Formula	Space group	System	Functional	Remark	Result
MoK2O2F4	#8	-	ML-r2SCAN	-	clamped-ion permittivity ε∞ computed with the r2SCAN functional 2.4
ordered Hf0.5Zr0.5Al2Ga3	#164	-	ML-r2SCAN	-	E_form -0.2 eV/atom
Lu2RhF4Mg2	#139	-	ML-r2SCAN	-	predicted E_gap 0.0 eV
NiFe6Sb	#187	-	ML-r2SCAN	-	B0 146 GPa
GaP/Al0.6875Ga0.3125As on GaAs(001)	-	-	ML-HSE06 + spin-orbit coupling	this method failed a lab check	conduction band offset ΔEc (positive if lower in the first layer) 0.2 eV
film of Rh3Ti on HfO2	-	-	ML-r2SCAN	a learned potential made the glass; this method failed a lab check	gate electrode EWF 4.4 eV
Al4SnO7	Pmn21	F on O's site	ML-r²SCAN with HSE06 band edges	further charges may be stable	(+1/0) level relative to the valence band maximum 3.8 eV
P-3m1 AgScSe2(10-14) on P-3m1 Ge2Sb2Te5(0001)	-	-	ML-r²SCAN+rVV10 with HSE06 band edges	-	valence band offset ΔEv (positive if lower in the substrate) -0.2 eV
non-crystalline As43Sb17Se40	-	-	ML-HSE06	a learned potential made the glass	predicted band gap excluding tail states 1.8 eV
Y3In2Mg2	#65	-	ML-r2SCAN	-	predicted E_gap 0.0 eV
Hf3Se2 bilayer	-	-	ML-r²SCAN+rVV10	this method failed a lab check	work of adhesion 0.50 J/m2
ordered K0.5Na0.5ZnF3	#123	-	ML-r2SCAN	-	hole effective mass 1.4 m_0